# Learned estimates of DFT results for materials that may not exist (not simulated directly)

ML-DFT (r2SCAN) run on tetragonal RbNa2LiZnS3 (I-4m2, No. 119) finished: r2SCAN-calculated ε_inf = 3.8
ML-DFT (r2SCAN) run on tetragonal PrLa2O4Br (P4/mmm, No. 123) finished: electronic part of the relative permittivity (εel) = 4.1
ML-DFT (r2SCAN) run on rhombohedral Ge2SeI2 (R-3m, No. 166) finished: r2SCAN-calculated ε_inf = 13
ML-hybrid DFT (HSE06) run on NaLa(CO3)2 (Pmc21) finished: electronic part of the relative permittivity (εel) = 2.8
ML-hybrid DFT (HSE06) run on CGeO4 (Cm) finished: electronic part of the relative permittivity (εel) = 2.4
ML-DFT (r2SCAN) run on ErMoO4F (P21/c) finished: electronic part of the relative permittivity (εel) = 3.5
ML-DFT (r2SCAN) run on monoclinic KNaPt2I2O12 (P21, No. 4) finished: r2SCAN-calculated ε_inf = 4.3
ML-r2SCANh run on tetragonal GaAl4N5 (I-4, No. 82) finished: electronic part of the relative permittivity (εel) = 4.3
ML-DFT (r2SCAN) run on monoclinic Al4Ge33C36 (C2, No. 5) finished: r2SCAN-calculated ε_inf = 7.7
ML-r2SCAN+U and HSE06 run on monoclinic CuCrO(PO4) (P21/m, No. 11) finished: electronic part of the relative permittivity (εel) = 4.1
ML-hybrid DFT (HSE06) run on monoclinic Sb2InCrO6 (P21/c, No. 14) finished: electronic part of the relative permittivity (εel) = 5.5
ML-DFT (r2SCAN) run on ZnHgSi2P4 (I-4) finished: electronic part of the relative permittivity (εel) = 11
ML-DFT (r2SCAN) run on rhombohedral Lu16Bi15MoO48 (R3, No. 146) finished: electronic part of the relative permittivity (εel) = 5.0
ML-hybrid DFT (HSE06) run on hexagonal RbTlV2Sb3I3 (P63cm, No. 185) finished: electronic part of the relative permittivity (εel) = 8
ML-hybrid DFT (HSE06) run on rhombohedral Mg2GdNbO6 (R3, No. 146) finished: electronic part of the relative permittivity (εel) = 3.9
ML-DFT (r2SCAN) run on rhombohedral CaCO3 (R-3c, No. 167) finished: r2SCAN-calculated ε_inf = 2.6